# Learned estimates of DFT results

[ML-r2SCAN+rVV10 with HSE06 band edges] 1L BiOI contacted by MoSi₂(110) (remark: this method failed a lab check): Ec − EF at the interface = -0.6 eV
[ML-r2SCAN] Mn2FeSi2SbPt8Au4 (space group Cmcm): predicted energy band gap = 0.0 eV
[ML-r2SCAN+rVV10 with HSE06 band edges] orthorhombic NbB(010) deposited on trigonal MgAl₂C₂(0001) (remark: this method failed a lab check): Ec − EF at the interface = 1.3 eV
[ML-r2SCAN] Co-Rh compound Co₁₃Rh₂ (space group P1̄), (212) surface: surface energy σ = 2.3 J/m^2
[ML-HSE06+SOC] Si₁₋ₓGeₓ (x = 0.25)–Si heterointerface, coherently strained to (001)-oriented GaAs (remark: this method failed a lab check): barrier height for holes going from the first layer to the second layer = 0.1 eV
[ML-r2SCAN] LaPdTe (space group I4mm), (110) surface: F adsorption energy (r2SCAN) = -2.1 eV
[ML-r2SCAN+rVV10] tetragonal PbTiO₃(100)/orthorhombic HfSi(110) interface (remark: this method failed a lab check): work of separation (WoS) = 1.9 J/m^2
[ML-r2SCAN+rVV10 with HSE06 band edges] cubic SrTiO₃(100) grown on orthorhombic La₃TaO₇(110): barrier height for holes going from the film to the substrate = -0.4 eV